# Estimates from a network trained on simulations (not calculations)

Compound, Space group, Functional, Pugh's ductility index (B/G)
GaZn16Mg2, R3m, ML-r²SCAN, 2.67
CuAu2Zn6, C2/m, ML-r²SCAN, 3.64
HgGaEu2, P4/mmm, ML-r²SCAN, 1.65
Au2Pt2IrNiMnTa, I4/mmm, ML-r²SCAN, 2.80
PdRhBaGe2, P4/nmm, ML-r²SCAN, 2.34
Bi2Fe2HfMg, I-42d, ML-r²SCAN, 1.78
Mg2MnZn4B2Rh5Au9, R3m, ML-r²SCAN, 3.62
RhBi2NiO6, R3, ML-r²SCAN, 2.45
NiLa2Si3, Fmmm, ML-r²SCAN, 1.45
TaVRhCu, I-4m2, ML-r²SCAN, 2.83
Cu2GeO4, Ima2, ML-r²SCAN, 2.26
Sr2B3Rh, Pmm2, ML-r²SCAN, 1.87
Mn3Pt, Pm-3n, ML-r²SCAN, 1.60
Mg8Pt, I4/mmm, ML-r²SCAN, 2.20
C4H12CuBr10Sc2, P21/c, ML-r2SCAN+rVV10, 2.03
ZrHfTe2S2, Imm2, ML-r²SCAN, 1.49